| Crystal | Symmetry | Theory | Remark | Result |
|---|---|---|---|---|
| interface of In$_{0.8125}$Al$_{0.1875}$P with GaAs$_{0.25}$Sb$_{0.75}$, strained to InP (110) | - | ML-HSE06 + SOC | this method failed a lab check | valence band offset ΔE$_v$ (positive if lower in the second layer) -1.15 eV |
| NaMgZn$_2$Pb$_2$Br$_{11}$ | #11 | ML-r2SCAN+rVV10 | - | effective mass of a hole (m*$_h$) 2.48 m_e |
| film of Co$_3$Cd on Al$_2$O$_3$ | - | ML-r²SCAN | a learned potential made the glass | rigid work of separation 0.67 J/m2 |
| ordered Rb$_{0.25}$Na$_{0.75}$PaO$_3$ | #204 | ML-r²SCAN | without LO-TO splitting | highest Γ-point phonon frequency 727 1/cm |